compound & space group & functional & result \\
\hline
Y$_{4}$ZnSe$_{3}$ & Cmmm & ML-r2SCAN+rVV10 & interband imaginary permittivity ε″ at 0.5 eV 35.4 \\
barium hexafluorostannate & R$\bar{3}$ & ML-r2SCAN meta-GGA & K/G 1.64 \\